Estimates, from a fitted model

# ML-estimated index of refraction; ML-estimated highest Γ-point phonon frequency [cm⁻¹]
Ag2H3C6SBrO4: 1.9, 3000
ZnRbCl3: 1.6, 310
NiNa2PNO6: 1.6, 1500
BaLaCuFe0.7Ru0.3O5.49: 2.5, 670
Ba0.85Sn0.15GaBO3F2: 1.7, 1300
SrBr2(H2O)2 (P21/c): 1.7, 2600
Zn2Mn3H8N2O12: 1.7, 2900
Ga0.89In1.11O3: 2.0, 680
Cs2CaS2O8: 1.6, 1200
Ba6Te3PtO14: 2.0, 740
Ba0.0059Sr0.1411Ca0.983Cu0.872C2O6: 1.7, 1600
Y3Eu4As3O18: 1.9, 860
CdCu2F4 (I-42m): 1.8, 480
Sr3Cr2Sn3O12: 2.0, 760
TiAlKO4: 1.7, 940
K0.9Na0.1AlSiO4: 1.5, 1100
Cs2NiF4: 1.5, 470
K2Sr3P4O14 (P2_12_12_1): 1.6, 1100
In0.2Ga0.8Se: 2.9, 310
MnCl4: 2.1, 430
Ta2SiO7: 2.1, 1200
FeB0.25Si0.75O3: 1.8, 1200
As2NiZn2O8: 1.8, 910
Cs2Ca2Cr3O12: 1.8, 980
AsHSF10: 1.4, 1600
NaGaH2CO5: 1.6, 3100
NH4HgBr3: 1.9, 2200
BiH2BrO2: 2.1, 2300
Ga2Mg3Ge3O12: 1.8, 870
EuTaSr2O6: 2.0, 780
SbH6S4N: 2.1, 2600
LiY0.92Lu0.08F4: 1.5, 470